Task: estimate the ML-r²SCAN result for Si<sub>3</sub>Zr (Pmm2).
Answer: plasma frequency 4.30 eV

Q: What does ML-r²SCAN give for Tl<sub>2</sub>AgUSe<sub>4</sub> (P2/m)?
A: The mean lattice thermal conductivity with one isotope of each element at 300 K by the Boltzmann equation in r2SCAN is 0.56 W/(m K).

Task: estimate the ML-r2SCAN+rVV10 result for tetragonal HfH<sub>2</sub>(101) grown on post-perovskite CaPtO<sub>3</sub>(110) (remark: this method failed a lab check).
Answer: work of separation 4.66 J/m²

Q: What does ML-RPBE give for the Nb<sub>3</sub>C<sub>2</sub> (01-17) surface (P-3m1)?
A: The adsorption energy of H by RPBE is -1.09 eV.

Task: estimate the ML-HSE06 result for vanadium-site magnesium (Mg<sub>V</sub>) in LaV<sub>3</sub>O<sub>9</sub> (P6<sub>3</sub>/m) (remark: further charges may be stable).
Answer: transition level above valence band (0/-1) 2.63 eV

Task: estimate the ML-r2SCAN+rVV10 result for amorphous Ti39In35Ga17Al9 oxide (remark: a learned potential made the glass).
Answer: formation energy -2.61 eV/atom

Q: What does ML-r2SCAN and r2SCAN+rVV10 give for Tb<sub>2</sub>ScGaTe<sub>4</sub>Se<sub>2</sub> (P-1)?
A: The static dielectric constant is 15.5.

Task: estimate the ML-r²SCAN result for Dy<sub>4</sub>RhZn (F-43m).
Answer: bulk modulus 66 GPa

Task: estimate the ML-HSE06 result for a molybdenum-site vacancy (VMo) in Ca<sub>2</sub>Mo<sub>3</sub>O<sub>8</sub> (P6<sub>3</sub>mc) (remark: further charges may be stable).
Answer: transition level above valence band (+1/0) 1.06 eV

Task: estimate the ML-PBEsol result for Y<sub>5</sub>Fe<sub>4</sub>Si<sub>10</sub> (P4/mbm).
Answer: phonon-limited resistivity at 300 K 135 μΩ cm

Q: What does ML-r²SCAN give for Sc6GeTe2O3 (C2/m)?
A: The plasma frequency is 2.44 eV.

Task: estimate the ML-r2SCAN+rVV10 with HSE06 band edges result for Fm-3m SnTe(100) on R-3m CuRhO2(01-12).
Answer: valence offset (film less substrate) 1.16 eV

Task: estimate the ML-r2SCAN+U and HSE06 result for SrAlF<sub>5</sub> (C2/c).
Answer: electronic permittivity 1.92

Q: What does ML-r²SCAN give for a BeSb gate electrode on amorphous HfO<sub>2</sub> (remark: a learned potential made the glass; this method failed a lab check)?
A: The effective work function is 3.66 eV.

Task: estimate the ML-r²SCAN result for glassy Al<sub>0.38</sub>Hf<sub>0.33</sub>Si<sub>0.29</sub>O<sub>1.385</sub>N<sub>0.284</sub> (remark: a learned potential made the glass).
Answer: static dielectric constant 11.0

Task: estimate the ML-r²SCAN result for Nb<sub>4</sub>SnPo<sub>6</sub>B<sub>2</sub>Sb<sub>4</sub>As (P4<sub>2</sub>/mmc).
Answer: predicted band gap 0.00 eV

Task: estimate the ML-r2SCAN with HSE06 band edges result for silicon-site magnesium (MgSi) in NaLaSiO<sub>4</sub> (Pnma) (under the most favorable growth conditions for the defect) (remark: further charges may be stable).
Answer: formation energy with Fermi level in mid gap 1.20 eV

Q: What does ML-r²SCAN give for Zr<sub>5</sub>HgIn<sub>4</sub> (P4/mmm)?
A: The formation energy is -0.38 eV per atom.

Task: estimate the ML-r2SCAN with HSE06 band edges result for oxygen-site nitrogen (NO) in GeO<sub>2</sub> (Pbcn) (remark: further charges may be stable).
Answer: transition level above valence band (0/-1) 2.89 eV

Q: What does ML-r²SCAN give for the Ba<sub>10</sub>(AsO<sub>4</sub>)<sub>6</sub>Se (0001) surface (P-3) (from the bulk band edges)?
A: The ionization energy is 3.98 eV.

Q: What does ML-r2SCAN+rVV10 with HSE06 band edges give for a cubic ZnS(110)/cubic AgSbF<sub>6</sub>(100) stack?
A: The valence offset (film less substrate) is 1.50 eV.

Task: estimate the ML-r2SCAN and r2SCAN+rVV10 result for KCu<sub>2</sub>TaSe<sub>4</sub> (Amm2).
Answer: static dielectric constant 8.3

Task: estimate the ML-r²SCAN result for non-crystalline Nb<sub>32</sub>Co<sub>31</sub>Al<sub>30</sub>Ta<sub>7</sub> (remark: a learned potential made the glass).
Answer: density 7.71 g/cm³

Q: What does ML-HSE06 give for the CaSnTe<sub>2</sub> (130) surface (C2/c) (from the bulk band edges)?
A: The ionization energy is 4.27 eV.